Estimates for ideal, clean interfaces

compound, functional, remark, work of separation [J/m²]
K (110) on Nb-ended Nb₂AlC (0001), ML-r2SCAN+rVV10, "this method has passed no lab check, and failed one on pairs that react", 1.01
Pnma CoB(110) on Pm-3m SrZrO3(100), ML-r2SCAN+rVV10, this method failed a lab check: work of separation, 2.12
Ti₂AlN (0001) [P6₃/mmc]/Na₂S (111) [Fm3̄m], ML-r2SCAN+rVV10, this method failed a lab check: work of separation, 0.67
P63mc CdSe(0001)A on F-43m InP(111)B, ML-r2SCAN+rVV10, -, 1.93
Zr (0001) on CeO₂ (111), ML-r2SCAN+rVV10, this method failed a lab check: a work of adhesion's change between two substrates, 3.42
PdCoO₂ (011̄2) [R3̄m]/AgGaTe₂ (101) [I4̄2d], ML-r2SCAN+rVV10, this method failed a lab check: work of separation, 0.76
Fd-3m Bi2Ru2O7(111) on R3m Sb2TeSe2(0001), ML-r2SCAN+rVV10, this method failed a lab check: work of separation, 0.5
YSi₂ (101̄1) [P6/mmm]/Au (111) [Fm3̄m], ML-r2SCAN+rVV10, -, 2.11